Surrogate-model predictions

| Compound | Space group | Case | Functional | Result |
|---|---|---|---|---|
| InGaZnO4 | P2/m | Fe_Ga-V_Zn complex, an ordered alloy | estimated HSE06 | binding energy (positive if they attract) (Fe_Ga(0) + v_Zn(-1) → Fe_Ga–v_Zn(-1)) 0.29 eV |
| HfZrO4 | Pc | 1NN complex of a single B atom replacing Zr with a vacancy left by a missing Zr atom, an ordered alloy | ML-predicted HSE06 | binding energy (positive if they attract) (B_Zr(0) + v_Zr(0) → B_Zr–v_Zr(0)) 1.21 eV |
| α-Al2O3 | - | F at an O site paired with a N atom at an interstitial site | ML-estimated HSE06 | neutral complex dissociation energy 5.46 eV |
| zinc-blende ZnS | - | Ti on the Zn sublattice immediately neighbouring a single Cu interstitial | surrogate HSE06 | binding energy (attraction positive) for Ti_Zn(+2) + Cu_i(+1) → Ti_Zn–Cu_i(+3) -0.75 eV |
| β-Ga2O3 | - | cadmium substituting for gallium paired with chlorine replacing an oxygen atom | ML-estimated HSE06 | binding energy of the pair in charge state +2 0.04 eV |
| BN | F-43m | complex of a single Zr atom replacing B and interstitial H at nearest-neighbour separation | estimated HSE06 | binding energy evaluated at the conduction band's bottom 1.01 eV |
| zinc-blende AlAs | F-43m | Ge on the Al sublattice as a nearest neighbour of a single K atom replacing Al | ML-HSE06 | binding energy evaluated at the conduction band's bottom 0.75 eV |
| diamond (C) | - | Si substituting for C in the first coordination shell of I at a site normally held by C | surrogate HSE06 | pair binding energy (I_C(0) + Si_C(0) → I_C–Si_C(0)) -0.24 eV |
| wurtzite BeO | P63mc | V_Be-K_i pair | estimated HSE06 | binding energy of the +1 complex 1.79 eV |
| monoclinic HfO2 | P21/c | complex of a Mg atom occupying a Hf site and a Re atom occupying a Hf site | ML-estimated HSE06 | defect-pair binding energy for Mg_Hf(-2) + Re_Hf(+3) → Mg_Hf–Re_Hf(+1) 1.66 eV |
| α-quartz SiO2 | - | first-neighbour pair formed by interstitial C and Zr at a site normally held by Si | ML-estimated HSE06 | pair binding energy (Zr_Si(0) + C_i(0) → Zr_Si–C_i(0)) 0.72 eV |
| cubic Sc2O3 | Ia-3 | one Ge atom in place of a host Sc atom paired with a single Cd atom replacing Sc at nearest-neighbour distance | ML-predicted HSE06 | binding energy (positive if they attract) (Fermi level at the conduction band's bottom) -0.5 eV |
| bixbyite In2O3 | - | Li_In-Na_i complex | estimated HSE06 | complex binding energy, Li_In(-2) + Na_i(+1) → Li_In–Na_i(-1) 1.49 eV |
| wurtzite ZnO | - | nearest-neighbour configuration of Ca occupying one Zn site and N occupying one O site | ML-estimated HSE06 | binding energy (positive if they attract) (Ca_Zn(0) + N_O(+3) → Ca_Zn–N_O(+3)) 0.16 eV |
| silicon | - | one Ag atom in place of a host Si atom and substitutional B on the Si site side by side | surrogate HSE06 | neutral complex dissociation energy 0.8 eV |
| zinc-blende SiGe | F-43m | Pt_Si substitution next to substitutional Sr on the Si sublattice, an ordered alloy | ML-HSE06 | binding energy of the neutral pair 0.51 eV |
| zinc-blende BAs | - | Sc_B-V_B pair | ML-estimated HSE06 | complex binding energy, Sc_B(0) + v_B(0) → Sc_B–v_B(0) 0.8 eV |
| 4H-SiC | P63mc | Al_C-Bi_C complex | ML-HSE06 | binding energy of the pair in charge state +1 0.62 eV |
| CaF2 | Fm-3m | In_Ca-V_F complex | ML-predicted HSE06 | pair binding energy (In_Ca(+1) + v_F(0) → In_Ca–v_F(+1)) 1 eV |
| anatase TiO2 | - | complex of manganese in place of one titanium atom and a N_O substitution | ML-predicted HSE06 | binding energy (positive if they attract) (Mn_Ti(-1) + N_O(+2) → Mn_Ti–N_O(+1)) 0.85 eV |
| germanium | - | extra, interstitial Be atom next to a N atom at an interstitial site | estimated HSE06 | energy released by the reaction Be_i(0) + N_i(-1) → Be_i–N_i(-1) 1.5 eV |
| wurtzite AlN | - | C at a site normally held by Al adjacent to Cl on the N sublattice | ML-estimated HSE06 | fixed-charge binding energy for C_Al(-1) + Cl_N(+1) → C_Al–Cl_N(0) 4.17 eV |
| zinc-blende GaAs | F-43m | 1NN complex of the Cl-on-As substitution with an extra Mn atom between lattice sites | ML-estimated HSE06 | binding energy (positive if they attract) (Cl_As(+1) + Mn_i(0) → Cl_As–Mn_i(+1)) 0.72 eV |
| zinc-blende ZnSe | F-43m | interstitial C next to interstitial Cr | estimated HSE06 | fixed-charge binding energy for C_i(0) + Cr_i(0) → C_i–Cr_i(0) 1.27 eV |